compound  functional  remark  formation energy per atom (E_form) [eV/atom]
amorphous 34.2In2O3–65.8WO3 (mol%)  ML-r2SCAN+rVV10  a learned potential made the glass  -2.08
Fe62Ge19P19 metallic glass  ML-r²SCAN  a learned potential made the glass  -0.01
Ta85Zn15 metallic glass  ML-r²SCAN  a learned potential made the glass  0.19
a-P8Se42S50  ML-r2SCAN+rVV10  a learned potential made the glass  0.06
amorphous 63.2HfO2–17Al2O3–19.9ZrO2 (mol%)  ML-r2SCAN+rVV10  a learned potential made the glass  -3.59
amorphous W72Hf28  ML-r²SCAN  a learned potential made the glass  0.30
amorphous 81.1SnO2–8.1Ga2O3–10.8MgO (mol%)  ML-r2SCAN+rVV10  a learned potential made the glass  -1.86
amorphous 71HfO2–18.1La2O3–11Y2O3 (mol%)  ML-r2SCAN+rVV10  a learned potential made the glass  -3.77
Ti78Ta6Si8Zr8 metallic glass  ML-r²SCAN  a learned potential made the glass  -0.03
amorphous 69.6TiO2–10.5Al2O3–19.9SiO2 (mol%)  ML-r2SCAN+rVV10  a learned potential made the glass  -3.20
amorphous Si63In14Zn12Sn11 oxide  ML-r2SCAN+rVV10  a learned potential made the glass  -2.51
amorphous 64.3TiO2–19Nb2O5–16.7ZnO (mol%)  ML-r2SCAN+rVV10  a learned potential made the glass  -2.98